Estimates, from a fitted model

For each compound: ML-estimated band gap [electron volts]; ML-estimated nanoindentation hardness [GPa]; ML-estimated melting temperature T_m [kelvin]; ML-estimated thermal conductivity [W/(m K)]; ML-estimated optical dielectric constant
TaAg3S4 2.61 1.26 1109 0.99 4.76
La3MgGaSe7 2.26 3.94 1486 0.81 6.5
Bi2InSe4Cl 1.12 0.96 1013 0.55 11.5
CsSiS3PbF 2.79 1.59 1024 0.58 4.79
SrPdI4O12 1.91 2.58 786 1.31 3.99
Ce2ZrS5 1.43 3.62 1972 1.31 8.5
Mg2Li2Ba2Si2N6 3.51 9.0 1551 2.53 4.76
La2VCo0.9Zn0.1O6 0.48 8.8 1942 2.13 5.6
Pb0.44Sn0.56S 1.08 0.64 1073 0.51 13.4
CuI2 1.48 0.79 649 1.48 6.9
Ba3Se3BrO8 4.35 2.35 1239 1.37 3.33
CoLi3Sr3Sb4 0.58 3.23 1287 1.21 9.6
BiSI0.61H0.39 1.20 0.84 749 0.64 9.7
BaTa1.84Nb0.16Bi2O9 (space group I4/mmm) 3.38 4.54 1640 1.55 5.8
Cu0.1Li1.9In2SiS6 3.33 2.66 1214 2.06 4.75
LiCs2NO4 4.56 1.24 783 0.67 2.51
MoDy3O6Cl3 3.09 4.42 1586 1.66 4.21
PrIn3O6 3.11 8.3 2119 4.65 4.19
PtMgLa2O6 2.42 9.3 2129 3.55 4.79
Sn0.96Co0.01Mo0.015Zr0.015O2 (space group P42/mnm) 3.75 11.6 2102 49.9 4.04
Sr2ZnNi2F2O2 1.75 5.3 1469 5.3 4.82
Ti0.6Si0.4O2 3.63 10.5 1683 5.2 4.14
Fe2RbCl5 (space group I4/mcm) 3.24 1.05 796 1.01 2.98
PrH6Au3O9 2.55 2.83 775 1.83 3.84
Ti0.9Ge0.1O2 3.23 8.5 1804 4.09 5.7
EuHoS3Ag 2.01 1.95 1548 1.16 6.4
Ba0.6K0.4O2 3.86 2.00 1216 1.56 2.84
Cs2GeBr2Cl4 3.15 0.93 683 0.56 3.01
Cs2NaBi0.07Sb0.93F6 4.88 1.60 894 0.65 2.33
Mg0.02Fe0.98BiSe3O9 2.50 3.39 908 1.72 4.43
Bi0.43Sb1.57Se3 0.94 0.84 897 0.66 17.1
Ba0.94Sr0.06O2 3.85 3.37 1536 1.48 3.32